Values estimated by a neural network for real and hypothetical materials.

| Compound | Symmetry | Case | Functional | Remark | Result |
|---|---|---|---|---|---|
| TaRhCaO<sub>5</sub> | C2/c | neutral Ta vacancy defect, Ta-rich | ML-r2SCAN | - | defect formation enthalpy ΔH<sub>f</sub> 11.79 eV |
| MgAl2Te4 | I-4 | (101) surface | ML-r2SCAN | - | IP 5.65 eV |
| InAlSb (In content 31.25%)/Cd<sub>0.625</sub>Mg<sub>0.375</sub>S<sub>0.6875</sub>Se<sub>0.125</sub>Te<sub>0.1875</sub> heterostructure (substrate: In<sub>0.25</sub>Al<sub>0.75</sub>Sb(110)) | - | - | ML-HSE06 + SOC | this method failed a lab check | VBO (In<sub>0.3125</sub>Al<sub>0.6875</sub>Sb relative to Cd<sub>0.625</sub>Mg<sub>0.375</sub>S<sub>0.6875</sub>Se<sub>0.125</sub>Te<sub>0.1875</sub>) 1.29 eV |
| MgGa<sub>2</sub>O<sub>4</sub> (magnesium gallium oxide) | Fd-3m | - | ML-HSE06 with spin-orbit coupling where it matters, over all directions | - | electron effective mass 0.31 m₀ |
| Hg7CaPd2O12 | R32 | - | ML-r2SCAN | - | formation energy per atom -0.67 eV per atom |
| ML WSi<sub>2</sub>N<sub>4</sub> contacted by TiN(100) | - | - | ML-r2SCAN+rVV10 | - | unrelaxed work of separation W<sub>sep</sub> 0.46 J m-2 |
| MoB deposited on AlGaN<sub>2</sub>(10-10) | - | - | ML-r2SCAN with HSE06 band edges | this method failed a lab check | electron injection barrier 1.84 eV |
| Ca2SnS4 | Pmn21 | (010) surface | ML-r2SCAN | - | surface energy 0.51 J m-2 |